Calculated results with some random noise added

approximate HSE06 predicts that F on C's site next to Ti on Si's site in 4H-SiC (P63mc) has a binding energy (positive if they attract) (F_C(+1) + Ti_Si(0) → F_C–Ti_Si(+1)) of 1.08 eV.

approximate HSE06 predicts that Al(C)–Mg(C) in diamond (C) has a binding energy (positive if they attract) (Al_C(-1) + Mg_C(+1) → Al_C–Mg_C(0)) of 4.05 eV.

approximate HSE06 predicts that Al(Y)–Si(Y) in bixbyite Y2O3 has a binding energy (positive if they attract) (Al_Y(0) + Si_Y(+1) → Al_Y–Si_Y(+1)) of 0.59 eV.

approximate HSE06 predicts that N(O)–Na(i) in low quartz (SiO2) has a binding energy (positive if they attract) (N_O(-1) + Na_i(+1) → N_O–Na_i(0)) of 1.65 eV.